# Approximate values from a learned model

| Compound | Space group | Method | Average elastic wave velocity vm [km s⁻¹] |
|---|---|---|---|
| Cs₂K₄Pd₃F₁₈ | Fm-3m, no. 225 | ML-DFT (r2SCAN) | 1.9 |
| Er3Zr10Sc26Rh15 | I4mm | ML-DFT (r2SCAN) | 2.7 |
| Se2CoGe3 | Cmme | ML-DFT (r2SCAN) | 2.8 |
| Hf₄AuC₂S | P-6m2, no. 187 | ML-DFT (r2SCAN) | 3.0 |
| triclinic zinc molybdate | - | ML-DFT (r2SCAN) | 2.8 |
| Ca₂FeScO₆ | P2₁/c, no. 14 | ML-r²SCAN+U | 5.3 |
| NaTi₄O₈ | P-1, no. 2 | ML-r²SCAN+U | 4.0 |
| SrGeF₆ (strontium hexafluorogermanate) | Pmn2₁, no. 31 | ML-DFT (r2SCAN) | 2.4 |
| Ca₂Mg(CO₃)₃ | C2, no. 5 | ML-DFT (r2SCAN) | 3.9 |
| Na₂F | P-3m1, no. 164 | ML-DFT (r2SCAN) | 2.5 |
| CdCoP₂O₇ | P1, no. 1 | ML-r²SCAN+U | 3.5 |
| Mg₆ZrO₈ | Fm-3m, no. 225 | ML-DFT (r2SCAN) | 5.6 |
| Y2Rh3Ge5 | Ibam | ML-DFT (r2SCAN) | 2.7 |
| Ag2MgTiTe4 | I-4 | ML-r²SCAN+rVV10 | 1.5 |
| CaLaNiIr | Amm2, no. 38 | ML-DFT (r2SCAN) | 2.1 |
| BiSe₂ (bismuth diselenide) | R-3m, no. 166 | ML-r²SCAN+rVV10 | 1.4 |